Estimates from a network trained on simulations for known or invented materials

[ML-r2SCAN+rVV10 with HSE06 band edges] TiN(001)/ZrO₂(111) (baddeleyite structure) interface: electron barrier = 0.75 eV
[ML-r2SCAN+rVV10 with HSE06 band edges] Ba(110)/SrHfO₃(001) (orthorhombic perovskite type) interface: electron barrier = 0.85 eV
[ML-r2SCAN+rVV10 with HSE06 band edges] K(110)/LaInO₃(100) (orthorhombic perovskite type) interface: electron barrier = 0.75 eV
[ML-r2SCAN+rVV10 with HSE06 band edges] Pt(001)/La-terminated La₂SiO₅(010) (X1 oxyorthosilicate type) interface: electron barrier = 3.33 eV